{"compound": "Ti6RuO9F10", "space_group": "P1", "method": "ML-DFT-r2SCAN", "splitting between the top valence band and the next same-spin band [eV]": 0.596}
{"compound": "Ag3VTe3S", "space_group": "Cm", "system": "temperature: 300 K", "method": "ML-DFT-r2SCAN", "median heat-carrier MFP [nm]": 34.5}
{"compound": "Zr2Ga2Se3S2O10", "space_group": "P-1", "method": "ML-r²SCAN+rVV10 shifted to the HSE06 gap", "estimated absorption threshold measured from the band-gap energy [eV]": 0.151}
{"compound": "Sr3CaRu2I2O12", "space_group": "Pmn21", "system": "temperature: 300 K", "method": "ML-DFT-r2SCAN", "LTC along the c-axis [W/m-K]": 1.67}
{"compound": "YScCu2Pt6Au2", "space_group": "Pmm2", "method": "ML-DFT-r2SCAN", "imaginary dielectric function ε_2(633 nm)": 22.4}
{"compound": "CaLa6Y4Cu12Pt", "space_group": "P1", "method": "ML-DFT-r2SCAN", "average imaginary part of the interband relative permittivity (800–2500 nm)": 42.4}
{"compound": "Ca2BaSe3 (calcium barium selenide)", "space_group": "Immm", "method": "ML-DFT-HSE06", "linear birefringence": 0.016}
{"compound": "intermetallic Sc5Ir4Au", "space_group": "P4/mmm", "method": "ML-DFT-r2SCAN", "localised surface plasmon Q factor (−ε_1/ε_2) for 633 nm light": 0.78}